{"formula": "monoclinic hafnium palladium nitride Hf₃PdN", "sg": "C2/m, monoclinic", "xc": "ML-r²SCAN", "predicted electronic band gap [eV]": 0.00}
{"formula": "trigonal silver tin antimonide AgSn₂Sb₃", "sg": "P-3m1, trigonal", "xc": "ML-r²SCAN", "predicted electronic band gap [eV]": 0.00}